Crystal, Symmetry, System, Functional, Remark, Result
CuS on an AlGaSb2(001) substrate, -, -, ML-r2SCAN, -, interface energy per unit area -0.2 J/m2
cubic zirconium indium boride Zr3InB, Pm-3m, -, ML-r2SCAN, -, mean linear CTE at 300 K 7 ×10⁻⁶ K⁻¹
Cu(110)–1L-WSi2N4 interface, -, -, ML-r2SCAN+rVV10, -, unrelaxed work of separation W_sep 0.5 J/m2
Pm-3m ScAl3(111)/P2_1/m HfSe3(001) interface, -, -, ML-r2SCAN+rVV10 with HSE06 band edges, this method failed a lab check, electron barrier height 0.1 eV
orthorhombic iron arsenide FeAs2, Pnnm, point defect N_As, ML-r2SCAN with HSE06 band edges, further charges may be stable, (-1/0) CTL above the VBM 1.0 eV
triclinic nickel osmium phosphide Ni11OsP4, P1, -, ML-r2SCAN, -, bulk resistivity at room temperature 62 micro-ohm cm
orthorhombic intermetallic RhPtAuIn, Pmmm, -, ML-r2SCAN, -, ω_p 4.8 eV
cubic lutetium palladium sulfide LuPd3S4, Pm-3n, "point defect Va_Lu[0], Lu-rich", ML-r2SCAN, -, formation energy E_f 5.4 eV